Calculated results with some random noise added

Formula; Space group; System; Functional; Result
C-type Y2O3; -; F incorporated on the O sublattice complexed with Si incorporated on the Y sublattice (FO–SiY); approximate hybrid DFT (HSE06); transition level above valence band (-1/-2) 4.83 eV
SiC; P63mc; N migration by the vacancy mechanism, 4H, on C's site, paired with a vacancy of C, charge -1; approximate hybrid DFT (HSE06); migration barrier (within the (0 0 1) plane) 3.27 eV